crystal, space group, system, method, remark, result
SrMg₂N₂(101̄1) (P3̄m1)/InSb(110) (F4̄3m) stack, -, -, ML-r2SCAN+rVV10 with HSE06 band edges, -, valence band offset (SrMg₂N₂ relative to InSb) -0.53 eV
HfP2Se6, R3, -, ML-r2SCAN and r2SCAN+rVV10, -, optical dielectric constant 7.17
"junction between MgSe₀.₅₆₂₅S₀.₄₃₇₅ and In₀.₁₂₅Al₀.₁₂₅Ga₀.₇₅As₀.₈₁₂₅Sb₀.₁₈₇₅, (001) orientation, at the in-plane lattice constant of InP", -, -, ML-HSE06 + SOC, this method failed a lab check, valence band offset (MgS₀.₄₃₇₅Se₀.₅₆₂₅ relative to In₀.₁₂₅Al₀.₁₂₅Ga₀.₇₅As₀.₈₁₂₅Sb₀.₁₈₇₅) -2.14 eV
tetragonal AuCuRb₂H₆, "I4/mmm, tetragonal", at 300 K, ML-r²SCAN, -, lattice thermal conductivity without isotope scattering 1.64 W/mK
trigonal LaAl₅Si₄Pd₅Au₃, "P3, trigonal", -, ML-r²SCAN, -, formation energy from the elements -0.63 eV atom⁻¹
cubic Y₄C₃, "I4̄3d, cubic", -, "ML-r2SCAN, without spin-orbit coupling, over all directions", -, electron band mass 0.33 m_0
Rh(111) on wolframite-structured InTaO₄(1̄11), -, -, ML-r2SCAN+rVV10, this method failed a lab check, W_sep 1.52 J m-2
Er2Pd2O7, Fd-3m, temperature: 300, ML-r²SCAN, -, "lattice contribution to the thermal conductivity at room temperature (directional average, single isotope per element, r2SCAN + BTE) 12.0 W/mK"
"melt-quenched amorphous Zr–W–Y–O (15.1 at.% Zr, 10.4 at.% W, 5.2 at.% Y and 69.3 at.% O)", -, -, ML-r2SCAN+rVV10, a learned potential made the glass, density 5.82 g cm⁻³
amorphous In59Ga30Sn11 oxide, -, -, ML-r2SCAN+rVV10, a learned potential made the glass, density 6.43 g cm⁻³
Ca3In2P4, Pnnm, at 300 K, ML-r2SCAN+rVV10, -, lattice thermal conductivity without isotope scattering 2.66 W/mK
hexagonal Nb₂Mg₂Te₅, "P6₃/mmc, hexagonal", -, ML-r2SCAN+rVV10, -, formation energy from the elements -0.68 eV atom⁻¹
amorphous SiO2/HfO2 with an oxide layer of 50% Ti and 50% Sc, -, -, ML-r²SCAN, a learned potential made the glass; this method failed a lab check; the HfO2 is largely crystalline, threshold voltage shift -0.069 V
monoclinic GeSbRhS₆, "P2₁/m, monoclinic", S_Rh center, ML-r2SCAN+rVV10 with HSE06 band edges, further charges may be stable, ε(0/-) − Ev 1.01 eV
triclinic C₂₆H₂₀N₄O₁₈Tb₂, "P1̄, triclinic", -, ML-HSE06, 4f levels left out, predicted band gap 4.07 eV
orthorhombic Ag₂Cd₃Zr₃H₄F₂₄, "Cmce, orthorhombic", -, ML-r²SCAN, -, electron band mass 0.89 m_0
monoclinic Hf₃BaS₆(101̄) surface, "C2/m, monoclinic", -, ML-r2SCAN+rVV10, -, γ_surf 0.60 J m-2
triclinic Sn₄Sr₄O₁₁, "P1, triclinic", at 300 K, ML-r²SCAN, -, lattice thermal conductivity without isotope scattering 1.79 W/mK
trigonal V₂MgF₁₂, "P31c, trigonal", "v_F center, in the growth that favours it most", ML-r2SCAN with HSE06 band edges, further charges may be stable, formation energy ΔEf with the Fermi level at the center of the bandgap -0.10 eV
BiMg2S2(AsS4), Cmcm, (130) surface, ML-RPBE, -, RPBE-calculated hydrogen adsorption energy ΔE_H* 0.51 eV
Sc₅Sn₃ on ZnO(0001̄), -, -, ML-r2SCAN with HSE06 band edges, this method failed a lab check, n-type SBH -0.03 eV
Au(Br) alloy at 800 K, -, -, ML-r²SCAN, -, grain-boundary segregation free energy ΔG_seg -0.54 eV
tetragonal Mg₂Ru₄ScCsAs₂, "P4/mmm, tetragonal", -, ML-r²SCAN, -, predicted band gap 0.00 eV
CoCu2SeS3, P63, -, ML-r²SCAN, -, B0 83 GPa